Values estimated by a neural network for materials that may not exist (not calculations).

According to ML-r²SCAN with HSE06 band edges, a Bi-on-Si antisite (Bi_Si) in Bi2SiO5 in Cmc2_1, #36 (remark: further charges may be stable) has a charge-state transition level (0/-) referenced to the VBM of 1.27 eV.

At the ML-r²SCAN level, NiPt2Cu2 in C2/m, #12 shows a modulus of rigidity of 71 GPa.